Estimated by a model fitted to DFT

{"formula": "Pnma NiSi(001) on Fd-3m C(111)", "xc": "ML-r²SCAN+rVV10", "remark": "this method failed a lab check: work of separation", "work of separation [J/m2]": 4.17}
{"formula": "cubic Laves phase PrPt2(100)/tetragonal Sr3Ti2O7(001) junction", "xc": "ML-r²SCAN+rVV10", "remark": "this method failed a lab check: work of separation", "work of separation [J/m2]": 1.63}
{"formula": "Pm-3m YbHg(100) on Cmc21 SrBi2Ta2O9(100)", "xc": "ML-r²SCAN+rVV10", "remark": "this method failed a lab check: work of separation", "work of separation [J/m2]": 2.72}
{"formula": "P42/ncm AuI(001) on I-42m Ag2BaGeS4(001)", "xc": "ML-r²SCAN+rVV10", "work of separation [J/m2]": 0.24}
{"formula": "tetragonal ZrSiSe(001)/Ruddlesden-Popper Ba2ZrS4(001) junction", "xc": "ML-r²SCAN+rVV10", "remark": "this method failed a lab check: work of separation", "work of separation [J/m2]": 0.41}
{"formula": "Cmcm Zr3AlN(001) on Pnnm RuP2(001)", "xc": "ML-r²SCAN+rVV10", "remark": "this method failed a lab check: work of separation", "work of separation [J/m2]": 3.48}
{"formula": "hexagonal NbB2(10-11)/cubic PbSe(110) junction", "xc": "ML-r²SCAN+rVV10", "remark": "this method failed a lab check: work of separation", "work of separation [J/m2]": 1.14}
{"formula": "cubic NaF(100)/rhombohedral KLaO2(10-14) junction", "xc": "ML-r²SCAN+rVV10", "work of separation [J/m2]": 0.41}
{"formula": "P6/mmm NdGa2(10-12) on Fm-3m Al(111)", "xc": "ML-r²SCAN+rVV10", "work of separation [J/m2]": 1.9}
{"formula": "Fm-3m Pd(100) on I4/m Ti5Se4(110)", "xc": "ML-r²SCAN+rVV10", "work of separation [J/m2]": 2.47}
{"formula": "MAX-phase Ti2GaN(0001)/orthorhombic MoO3(100) junction", "xc": "ML-r²SCAN+rVV10", "remark": "this method failed a lab check: work of separation", "work of separation [J/m2]": 4.85}
{"formula": "rhombohedral CaGa2As2(11-20)/anti-Ruddlesden–Popper Ca4Bi2O(001) junction", "xc": "ML-r²SCAN+rVV10", "work of separation [J/m2]": 0.6}
{"formula": "tetragonal TiAl(110)/orthorhombic Pd3Te2(110) junction", "xc": "ML-r²SCAN+rVV10", "work of separation [J/m2]": 3.13}
{"formula": "fcc Pt(111)/rhombohedral IrF3(01-12) junction", "xc": "ML-r²SCAN+rVV10", "remark": "this method failed a lab check: work of separation", "work of separation [J/m2]": 1.25}
{"formula": "trigonal Ti6O(0001)/cubic SrO(100) junction", "xc": "ML-r²SCAN+rVV10", "remark": "this method failed a lab check: work of separation", "work of separation [J/m2]": 1.28}
{"formula": "cubic LaB6(111)/cubic YPt3(111) junction", "xc": "ML-r²SCAN+rVV10", "work of separation [J/m2]": 3.92}